Machine-learning estimates, not calculations

ML-predicted r²SCAN+rVV10 run on NbC(001)/Li(110) interface (remark: this method has passed no lab check, and failed one on pairs that react) finished: ideal work of separation = 1.74 J/m^2